Estimates, from a fitted model

Columns: ML-estimated hardness [HV]; ML-estimated thermal conductivity [W/(cm K)]; ML-estimated heat of formation [eV atom⁻¹]; ML-estimated bulk modulus [GPa]
BiCuP2S6, 200 0.012 -0.33 32
ScIr3, 350 0.38 -0.62 250
AgCe3GeS7, 430 0.010 -1.72 66
In0.8Al0.2F1.88, 280 0.012 -2.65 28
Fe7Rh (Immm), 340 0.42 -0.04 150
BaO6, 170 0.011 -0.81 24
LuRh3Sn, 490 0.13 -0.77 170
Al8Ca11Pb3, 270 0.16 -0.45 41
Eu3Rb4Sb4, 110 0.011 -0.88 20
RbKP2O6 (Fdd2), 220 0.013 -2.56 29
V1.88Pt0.12B3, 2200 0.49 -0.75 260
B8CaNi6, 2100 0.26 -0.37 210
ErAs0.8P0.2, 565 0.043 -1.62 90
MgBi, 100 0.16 -0.27 35
HoB6 (Pm-3m), 2300 0.41 -0.44 170
Ge3Rh4, 666 0.09 -0.53 180
Zr2Al0.6Sn0.4C, 500 0.21 -0.84 130
WSeO6 (C2/c), 450 0.038 -1.41 38
K3CuO2, 150 0.016 -1.28 33
AgBaS3Sm, 230 0.010 -1.86 54
As3KZn4, 260 0.017 -0.37 38
Mo2HfFeC2, 1100 0.12 -0.37 260
Gd2FeS4, 320 0.015 -1.80 76
SiTa3, 1400 0.13 -0.35 210
NaPt2Se2, 210 0.068 -0.50 60
Ge2S4Sb (#126), 150 0.015 -0.38 22
In2S6SiSr, 360 0.008 -1.16 40
Fe2Ge4MgN7Y6, 900 0.037 -1.20 120
Ti0.13V0.87Ta, 480 0.16 -0.07 180
O7SbTm3, 1100 0.017 -3.32 160
Co3Ru, 250 0.48 0.03 200
AuBa2Sb, 110 0.010 -1.00 34